Machine-learning estimates, not calculations

| Crystal | Symmetry | Case | Functional | Remark | Result |
|---|---|---|---|---|---|
| bulk 2H-MoS2 | - | Sc atom at an interstitial site in charge state +1 | surrogate r2SCAN | - | long-range migration barrier 1.45 eV |
| monoclinic ZrO2 | P21/c | complex of one Sc atom in place of a host Zr atom and Zn at a site normally held by Zr at nearest-neighbour separation | surrogate HSE06 | shallow levels aren't counted | transition level for +1/0 relative to the VBM 0.47 eV |
| zinc-blende BAs | - | Al at a B site paired with substitutional Sn on the B sublattice | estimated HSE06 | - | charge-conserving binding energy for Al_B(0) + Sn_B(+1) → Al_B–Sn_B(+1) -0.13 eV |
| Hf0.5Zr0.5O2 in hafnia's polar orthorhombic form, with Hf and Zr in alternate (001) planes | - | nearest-neighbor pair of tungsten replacing a zirconium atom and a tantalum atom occupying a hafnium site | ML-predicted HSE06 | - | binding energy (positive if they attract) (Ta_Hf(0) + W_Zr(-1) → Ta_Hf–W_Zr(-1)) 0.42 eV |
| α-Al2O3 | - | Cu atom at an interstitial site next to interstitial Cu | ML-predicted HSE06 | - | binding energy (positive if they attract) (between neutral defects) 2.69 eV |
| silicon | - | interstitial Cl next to interstitial Cu | ML-HSE06 | shallow levels aren't counted | transition level above valence band (+1/0) 0.7 eV |
| diamond | - | interstitial O atoms, q = 0 | ML-estimated r2SCAN | - | migration energy 3.34 eV |
| beta-Si3N4 | P63/m | C in place of one N atom paired with a P_N substitution | estimated HSE06 | - | reaction energy gain for C_N(-1) + P_N(-2) → C_N–P_N(-3) -0.61 eV |
| α-quartz SiO2 | P3221 | complex of Mg in place of one Si atom and a V_Si vacancy | ML-HSE06 | - | binding energy for Mg_Si(-2) + v_Si(-2) → Mg_Si–v_Si(-4) -1.12 eV |
| zinc-blende GaAs | F-43m | nearest-neighbor pair of a F_i interstitial and S on the As site | ML-predicted HSE06 | - | pair binding energy at total charge 0 0.54 eV |
| wurtzite AlN | - | Fe in place of one Al atom next to a N_i interstitial | ML-HSE06 | - | neutral binding energy 1.14 eV |
| ZnO | P63mc | interstitial gold diffusion, wurtzite, charge -1 | estimated r2SCAN | - | migration energy 1.04 eV |
| crystalline InGaZnO4, with Ga and Zn ordered in rows | - | F on the O sublattice as a nearest neighbour of Ca on the In sublattice | surrogate HSE06 | shallow levels aren't counted | transition level above valence band (+1/0) 0.12 eV |
| monoclinic HfO2 | - | interstitial O atom immediately neighbouring the Fe_i defect | ML-estimated HSE06 | - | reaction energy gain for Fe_i(+3) + O_i(+1) → Fe_i–O_i(+4) 0.07 eV |
| diamond-cubic Ge | - | Zn_Ge-Cl_i pair | ML-predicted HSE06 | - | defect-pair binding energy for Zn_Ge(-2) + Cl_i(+1) → Zn_Ge–Cl_i(-1) 1.03 eV |
| bixbyite In2O3 | - | F_O-Sb_In complex | ML-predicted HSE06 | - | energy gain upon F_O(+1) + Sb_In(+2) + e⁻ → F_O–Sb_In(+2) -0.69 eV |